Surrogate-model predictions for real and hypothetical materials (not simulated directly).

Calculations on the (001) surface of Ba2TiNb4O9 (P4/mmm) with ML-DFT (r2SCAN) yield a workfunction of 1.9 eV.